Predictions of a model fitted to DFT for materials that may not exist (not simulated directly).

ML-r2SCAN meta-GGA run on V7Ru in Im-3m finished: intraband plasma frequency = 6.31 eV
ML-r2SCAN meta-GGA run on Cu2CoSbS4 in Pmn21, (110) slab, from the bulk band edges finished: ionization potential = 5.08 eV